Approximate values from a learned model for real and hypothetical materials (not simulated directly).

[ML-r2SCAN+rVV10 shifted to the HSE06 gap] Sr2YPaP4 (space group P2/m): refractive index at 589 nm = 3.6